Machine-learning estimates, not calculations

Within ML-predicted r2SCAN+rVV10, tetragonal Ca₄Bi₂O(001) on top of orthorhombic germanium selenide (100) is found to have a work of separation per unit area of 0.66 J m-2.
Within ML-predicted r2SCAN+rVV10, Pm-3m LuMg(100) on Pm-3n Mo3Si(100) is found to have a work of separation per unit area of 3.39 J m-2.
Within ML-predicted r2SCAN+rVV10, cubic potassium(100) on top of tetragonal CZTS(001) (remark: this method failed a lab check: work of separation) is found to have a work of separation per unit area of 1.89 J m-2.
Within ML-predicted r2SCAN+rVV10, Fm-3m NiSi2(111) on I4/mcm TiSb2(112) is found to have a work of separation per unit area of 1.52 J m-2.
Within ML-predicted r2SCAN+rVV10, P63/mmc La(0001) on P63/mmc LaSeF(0001) (remark: this method failed a lab check: work of separation) is found to have a work of separation per unit area of 1.32 J m-2.
cubic cadmium sulfide (110) on top of orthorhombic RbO(011) was studied in ML-predicted r2SCAN+rVV10, where its work of separation per unit area equals 0.31 J m-2.
Within ML-predicted r2SCAN+rVV10, orthorhombic scandium monogermanide (010) on top of monoclinic zirconium tritelluride (101̄) is found to have a work of separation per unit area of 1.5 J m-2.
trigonal titanium diselenide (0001) on top of cubic LaNi₂(111) was studied in ML-predicted r2SCAN+rVV10, where its work of separation per unit area equals 1.74 J m-2.